rhombohedral Ca₄Cr₃F₂₄Mn (R3̄) by ML-r2SCAN+U => energy separation to the next valence band of the same spin 0.008 eV
trigonal F₆GaMnNa (P3̄1c) by ML-r2SCAN+U => energy separation to the next valence band of the same spin 0.000 eV
orthorhombic potassium barium hexanitrocuprate(II) (Fmmm) by ML-r2SCAN => energy separation to the next valence band of the same spin 0.731 eV
trigonal BrCl₅MnRb₂ (P31m) by ML-r2SCAN+rVV10 => energy separation to the next valence band of the same spin 0.006 eV
monoclinic Ba₄Cu₂Mo₄O₁₆Y (Cm) by ML-r2SCAN+U => energy separation to the next valence band of the same spin 0.044 eV
SrCr(AsO4)2 (C2/m) by ML-r2SCAN+U => energy separation to the next valence band of the same spin 0.157 eV
orthorhombic Cl₃Eu₂I (Pmma) by ML-r2SCAN+rVV10 => energy separation to the next valence band of the same spin 0.000 eV
triclinic AgCl₈In₂Os (P1̄) by ML-r2SCAN+rVV10 => energy separation to the next valence band of the same spin 0.155 eV
trigonal Co₆CuFe₁₆NiO₃₂ (P312) by ML-r2SCAN+U => energy separation to the next valence band of the same spin 0.015 eV
RbVOF3 (C2/m) by ML-r2SCAN+U => energy separation to the next valence band of the same spin 0.011 eV
triclinic C₁₂H₁₂Mn₂F₂O₁₀ (P1̄) by ML-r2SCAN+rVV10 => energy separation to the next valence band of the same spin 0.026 eV
tetragonal Cu₁₀Mn₂S₁₃Sb₄ (I4̄2m) by ML-r2SCAN => energy separation to the next valence band of the same spin 0.010 eV
monoclinic Ca₄KMo (P2₁/c) by ML-r2SCAN+U => energy separation to the next valence band of the same spin 0.022 eV
Li6FeN4 (P42/nmc) by ML-r2SCAN => energy separation to the next valence band of the same spin 0.024 eV
AgCuAsO4 (I-4) by ML-r2SCAN => energy separation to the next valence band of the same spin 0.204 eV
CsMoO(P2O7) (P21/c) by ML-r2SCAN+U => energy separation to the next valence band of the same spin 0.000 eV